ML-DFT (r2SCAN) gives Ca2Nb2O7 in P-1 an electronic permittivity of 3.57.